At the ML-r²SCAN with HSE06 band edges level, Ge(110) contacted by MoAl$_{5}$ (remark: this method failed a lab check) shows an n-type Schottky barrier of 0.54 eV. According to ML-r²SCAN+rVV10, a neutral O vacancy in ThSrO3 (Cmcm) (O-rich) has an energy of formation of 6.89 eV. At the ML-r²SCAN with HSE06 band edges level, substitutional N on the O site (N$_{\mathrm{O}}$) in Ca$_{5}$CuO$_{6}$ (P1) (remark: further charges may be stable) shows a transition level ε(0/-1) measured from the VBM of 2.06 eV. According to ML-HSE, LuNb$_{3}$O$_{6}$ (P6$_{3}$/mcm) has a total (electronic + ionic) dielectric constant of 12.9. At the ML-r²SCAN level, a neutral vacant O site (Va$_{\mathrm{O}}$) in NaO$_{6}$ScSe$_{2}$ (Pnma) (O-rich conditions) shows an energy of formation of 2.84 eV. At the ML-r²SCAN level, a neutral vacant La site (Va$_{\mathrm{La}}$) in LaRe$_{3}$ (Immm) (La-rich conditions) shows an energy of formation of 3.43 eV. At the ML-r²SCAN level, Cr$_{2}$EuKO$_{8}$ (P6$_{3}$/mcm) shows an effective mass of holes of 9.5 m0. According to ML-r²SCAN, Bi$_{3}$InO$_{6}$ (Ia$\bar{3}$) has an effective mass of holes of 3.03 m0. According to an ML model of a learned potential, amorphous Si72Al18Sc10 oxynitride with 7% N has a mass density of 2.47 g/cm^3. According to ML-r²SCAN, Mn2ScZn3Se8 (P1) (remark: without LO-TO splitting) has a highest phonon wavenumber at q = 0 (without LO–TO splitting) of 268 1/cm. At the ML-r²SCAN level, Hf2MnCo (Fm-3m) shows an unscreened plasma frequency of 3.20 eV. At the ML-r²SCAN level, paired B-on-Ni and Ni-on-B antisites in BNi$_{2}$Ti (P2$_{1}$/c) (charge: 0) shows a site-exchange energy for two neighboring atoms of 2.19 eV.